Estimates from a network trained on simulations for possibly hypothetical materials (not first-principles results).

Compound; Symmetry; System; Method; Surface formation energy [J m-2]
Si2 Sr1; Pnma; (001) face; ML-r2SCAN; 0.6